Estimates, from a fitted model

Columns: ML-estimated elastic constant C11 [GPa]; ML-estimated thermal conductivity κ [W/(m K)]
Be₀.₁₄₂Al₀.₉₀₈₈Cu₂.₉₁₉₇Ag₀.₀₂₉₅ 155, 91
Cu0.11Pt0.89 345, 65
H₂Ge 18.1, 7.9
Fe₀.₃₃Ni₁.₆₇ 248, 107
Fe0.77Ni0.23 165, 64
Cr0.61W0.39 470, 74
SeO 24.7, 3.74
Cr0.982Mn0.018O2H2 132, 3.78